Output of a DFT surrogate for materials that may not exist (not calculations):

- PtV₃Zr₂ (space group P6₃/mmc, #194): ML-r2SCAN modulus of elasticity 183 GPa
- NiLa₃Sr (space group Pm3̄m, #221): ML-r2SCAN degree of transport spin polarisation -2 %
- amorphous Zn54W18Ge16Si12 oxide: ML-r2SCAN+rVV10 (remark: a learned potential made the glass) avg. bond length 1.884 Å
- Nd₃RbK₂Te₂S₄ (space group Pc, #7): ML-HSE06 refractive index n 2.25